A fitted model's guesses for real and hypothetical materials:

| formula | space group | case | theory | remark | result |
|---|---|---|---|---|---|
| ZrNiGe | P-62m, hexagonal | - | ML-DFT-r2SCAN | - | shear modulus G 86 GPa |
| Li2MgGeO4 | P63mc | - | ML-DFT-r2SCAN | - | m_h* 4.7 m0 |
| Ca2SeS(21-34) surface | R-3m, rhombohedral | from the bulk band edges | ML-DFT-HSE06 | - | ionization potential 5.31 eV |
| monolayer antimonene on CoSi2(110) | - | - | ML-r²SCAN+rVV10 | - | W_ad (unrelaxed) 1.36 J m⁻² |
| a-SiLaMgOx (Si:La:Mg = 65:28:7) | - | - | an ML model of a learned potential | - | mass density ρ_m 3.55 g/cm³ |
| BaCu2SiTe4 | P3121, trigonal | - | ML-DFT-HSE06 | - | predicted E_gap 1.58 eV |
| SrCr4O8 | Im-3m, cubic | - | ML-DFT-HSE06 | - | predicted E_gap 0.00 eV |
| orthorhombic PbO(100)/tetragonal SnF4(001) stack | - | - | ML-r²SCAN+rVV10 | this method failed a lab check | work of separation W_sep 0.21 J m⁻² |
| Ba3CaO4 | Cmmm, orthorhombic | Ca antisite on the Ba site (CaBa), in the growth that favours it most | ML-r²SCAN with HSE06 band edges | further charges may be stable | formation energy (E_F = E_g/2) 0.00 eV |
| GaAs0.9375Sb0.0625/Al0.9375Ga0.0625As0.6875Sb0.3125 on GaAs(001) | - | - | ML-HSE06 + spin-orbit coupling | this method failed a lab check | CBO (Al0.9375Ga0.0625As0.6875Sb0.3125 − GaAs0.9375Sb0.0625) 0.11 eV |
| Sb(0001) on Sn-ended CaSnO3(010) (orthorhombic perovskite structure) | - | - | ML-r²SCAN+rVV10 with HSE06 band edges | - | n-SBH 1.44 eV |
| monoclinic MoTe2(001) contact to tetragonal Cu2ZnGeS4(103), coincidence cell 3 | - | - | ML-r²SCAN+rVV10 with HSE06 band edges | this method failed a lab check | n-SBH 0.91 eV |
| β-(Al0.375Ga0.625)2O3/β-AlGaO3 heterojunction, (−201) orientation, at the in-plane lattice constant of β-Al0.25Ga1.75O3 | - | - | an ML model of a dielectric-dependent hybrid + spin-orbit coupling | this method failed a lab check | VBO (β-Al0.75Ga1.25O3 − β-AlGaO3) 0.08 eV |
| La6Sc3Mn2Ag6Pd4 | P4 | - | ML-DFT-r2SCAN | - | plasma frequency ω_p 2.38 eV |
| RbTlHfSe3 | P21/m | neutral Se vacancy, Se-rich | ML-r²SCAN+rVV10 | - | formation energy 3.29 eV |
| CaHfMg2Ge4 | Amm2 | - | ML-DFT-r2SCAN | - | plasma frequency ω_p 3.67 eV |
| ScTiSiF4(AsF4) | P31, trigonal | neutral F vacancy defect (VF), F-rich | ML-DFT-HSE06 | - | formation energy 5.22 eV |
| BiNb7V7TcO40 | Cm, monoclinic | - | ML-r²SCANh | - | predicted E_gap 2.68 eV |
| Ra3Ge4P6 | P21/m, monoclinic | Ra antisite on the P site (RaP) | ML-DD-RSH-CAM | further charges may be stable | (0/-1) charge transition level above the VBM 0.89 eV |
| hexagonal TaSi2(10-10)/cubic RuGe(110) stack | - | - | ML-r²SCAN+rVV10 | this method failed a lab check | work of separation W_sep 3.68 J m⁻² |
| a-Si-Y-Ti-O-N (cation ratio Si:Y:Ti = 47:43:10, N/(N+O) = 0.27) | - | - | ML-DFT-r2SCAN | a learned potential made the glass | energy of formation -2.79 eV per atom |
| W2Ir2PtB5 | Imm2 | - | ML-DFT-r2SCAN | - | plasma frequency ω_p 3.72 eV |
| Y4AuSi12(132) surface | Fdd2, orthorhombic | - | ML-DFT-r2SCAN | - | specific surface energy 0.96 J m⁻² |
| a-Si-La-O-N (cation ratio Si:La = 94:6, N/(N+O) = 0.15) | - | - | ML-DFT-r2SCAN | a learned potential made the glass | predicted energy gap including band tails 3.68 eV |